- GaTaIr2 in No. 139: ML-r2SCAN rms electron group velocity at EF 5.61 ×10⁵ m/s